Machine-learning estimates, not calculations

Q: What does ML-estimated hybrid DFT (HSE06) give for Fe on Al's site next to interstitial O in α-Al2O3 (R-3c)?
A: The binding energy E_b (positive = bound) for (Fe_Al–O_i)′′′ from Fe_Al′ + O_i′′ is -0.06 eV.

Task: estimate the ML-predicted hybrid DFT (HSE06) result for Mg replacing Hf adjacent to Mn replacing Hf in ferroelectric orthorhombic HfO2.
Answer: binding energy E_b (positive = bound) for (Mg_Hf–Mn_Hf)′ from Mg_Hf′′ + Mn_Hf• 0.65 eV

Q: What does surrogate hybrid DFT (HSE06) give for Mg replacing Ce adjacent to Zr replacing Ce in ceria (CeO2)?
A: The binding energy E_b (positive = bound) for (Mg_Ce–Zr_Ce)′′ from Mg_Ce′′ + Zr_Ce× is 0.27 eV.

Task: estimate the surrogate hybrid DFT (HSE06) result for P replacing O adjacent to Fe at an interstitial site in β-Ga2O3 (C2/m) (remark: shallow levels aren't counted).
Answer: (5+/3+) thermodynamic transition level above the valence band edge 1.31 eV

Q: What does surrogate hybrid DFT (HSE06) give for Sc replacing In adjacent to the In vacancy in bixbyite In2O3 (Ia-3)?
A: The binding energy E_b (positive = bound) for (Sc_In–V_In)• from Sc_In× + V_In• is 0.47 eV.

Q: What does estimated hybrid DFT (HSE06) give for interstitial Fe next to interstitial Li in 4H-SiC (P63mc) (remark: shallow levels aren't counted)?
A: The (2+/+) thermodynamic transition level above the valence band edge is 1.5 eV.

Q: What does ML-estimated hybrid DFT (HSE06) give for Mg replacing In adjacent to Re replacing Zn in InGaZnO4 (P2/m) (atomically ordered alloy) (remark: shallow levels aren't counted)?
A: The (3+/2+) thermodynamic transition level above the valence band edge is 1.26 eV.

Task: estimate the ML-estimated hybrid DFT (HSE06) result for F replacing O adjacent to Na at an interstitial site in ordered Hf0.5Zr0.5O2 (Pc) (atomically ordered alloy).
Answer: binding energy E_b (positive = bound) for (F_O–Na_i)•• from F_O• + Na_i• -0.12 eV

Task: estimate the estimated hybrid DFT (HSE06) result for Ag replacing Y adjacent to W replacing Y in cubic Y2O3.
Answer: binding energy E_b (positive = bound) for (Ag_Y–W_Y)••• from Ag_Y× + W_Y••• 0.56 eV

Q: What does surrogate hybrid DFT (HSE06) give for Co at an interstitial site adjacent to H at an interstitial site in α-BeO (remark: shallow levels aren't counted)?
A: The (2-/4-) thermodynamic transition level below the conduction band edge is 0.06 eV.

Q: What does ML-hybrid DFT (HSE06) give for Ga replacing N adjacent to Sn replacing Si in β-Si3N4 (P6_3/m)?
A: The binding energy E_b (positive = bound) for (Ga_N–Sn_Si)′′ from Ga_N× + Sn_Si′′ is 1.45 eV.

Q: What does ML-predicted hybrid DFT (HSE06) give for Ta replacing Al adjacent to Ti replacing Al in wurtzite AlN (remark: shallow levels aren't counted)?
A: The (3+/2+) thermodynamic transition level above the valence band edge is 2.28 eV.

Q: What does ML-estimated hybrid DFT (HSE06) give for C replacing Si adjacent to Pt replacing Si in zinc-blende Si0.5Ge0.5 (atomically ordered alloy)?
A: The binding energy E_b (positive = bound) for (C_Si–Pt_Si)• from C_Si× + Pt_Si• is 0.18 eV.

Task: estimate the ML-hybrid DFT (HSE06) result for Li replacing B adjacent to S replacing N in BN (F-43m).
Answer: binding energy E_b (positive = bound) for (Li_B–S_N)• from Li_B× + S_N• 1.37 eV

Task: estimate the estimated hybrid DFT (HSE06) result for Cd replacing Zn adjacent to Mg replacing Zn in zinc-blende ZnTe.
Answer: binding energy E_b (positive = bound) for E_F = E_v + E_g/2 0.06 eV

Q: What does surrogate hybrid DFT (HSE06) give for Mg replacing La adjacent to N replacing O in hexagonal La2O3 (P-3m1)?
A: The binding energy E_b (positive = bound) for E_F = E_v + E_g/2 is -0.14 eV.

Q: What does surrogate hybrid DFT (HSE06) give for Ca on F's site next to interstitial Ni in CaF2 (Fm-3m) (remark: shallow levels aren't counted)?
A: The (2+/+) thermodynamic transition level above the valence band edge is 4.78 eV.

Task: estimate the ML-DFT (r2SCAN) result for the F–vacancy pair moving on the O sublattice in rutile TiO2 (q=+1).
Answer: migration barrier 1.7 eV

Q: What does surrogate hybrid DFT (HSE06) give for Ag on Si's site next to interstitial vanadium (V, which isn't a vacancy) in diamond cubic Si (Fd-3m)?
A: The binding energy E_b (positive = bound) for (Ag_Si–vanadium_i)× from Ag_Si′ + vanadium_i• is 1.85 eV.

Q: What does ML-DFT (r2SCAN) give for the Hf–vacancy pair moving on the Ti sublattice in hcp Ti?
A: The migration barrier is 0.69 eV.

Q: What does estimated hybrid DFT (HSE06) give for B on C's site next to interstitial vanadium (V, which isn't a vacancy) in C (Fd-3m)?
A: The binding energy E_b (positive = bound) for (B_C–vanadium_i)• from B_C′ + vanadium_i•• is 2.77 eV.

Q: What does ML-estimated DFT (r2SCAN) give for the N–vacancy pair moving on the Pt sublattice in fcc Pt?
A: The migration barrier is 0.96 eV.

Task: estimate the surrogate hybrid DFT (HSE06) result for Cu replacing Zr adjacent to Se replacing O in monoclinic ZrO2 (P2_1/c) (remark: shallow levels aren't counted).
Answer: (3+/2+) thermodynamic transition level above the valence band edge 1.23 eV

Task: estimate the estimated hybrid DFT (HSE06) result for Se replacing N adjacent to Cl at an interstitial site in sinoite (Si2N2O).
Answer: binding energy E_b (positive = bound) for (Se_N–Cl_i)× from Se_N• + Cl_i′ 1.54 eV

Q: What does estimated hybrid DFT (HSE06) give for substitutional As adjacent to Co at an interstitial site in diamond-cubic Ge?
A: The binding energy E_b (positive = bound) for E_F = E_v + E_g/2 is -0.38 eV.

Task: estimate the ML-hybrid DFT (HSE06) result for Ca replacing Zn adjacent to S replacing O in wurtzite ZnO (remark: shallow levels aren't counted).
Answer: (3+/2+) thermodynamic transition level above the valence band edge 0.06 eV

Task: estimate the ML-hybrid DFT (HSE06) result for S replacing As adjacent to F at an interstitial site in zinc-blende GaAs.
Answer: binding energy E_b (positive = bound) for (S_As–F_i)× from S_As• + F_i′ 0.54 eV

Task: estimate the ML-predicted DFT (r2SCAN) result for Bi_i diffusion in tetragonal SnO (q=+3).
Answer: migration barrier 1.12 eV

Task: estimate the ML-hybrid DFT (HSE06) result for Br replacing Te adjacent to C replacing Te in zinc-blende CdTe (F-43m).
Answer: binding energy E_b (positive = bound) for E_F = E_v + E_g/2 0.63 eV

Q: What does ML-estimated hybrid DFT (HSE06) give for Ca replacing In adjacent to a P-on-In antisite in zinc-blende InP (remark: shallow levels aren't counted)?
A: The (+/0) thermodynamic transition level above the valence band edge is 1.25 eV.

Q: What does estimated hybrid DFT (HSE06) give for Si replacing In adjacent to Fe at an interstitial site in CuAu-I ordered In0.5Ga0.5As (atomically ordered alloy)?
A: The binding energy E_b (positive = bound) for (Si_In–Fe_i)•• from Si_In• + Fe_i• is -0.24 eV.

Q: What does surrogate hybrid DFT (HSE06) give for K at an interstitial site adjacent to K at an interstitial site in alpha-quartz SiO2?
A: The binding energy E_b (positive = bound) for (K_i–K_i)•• from K_i• + K_i• is -0.95 eV.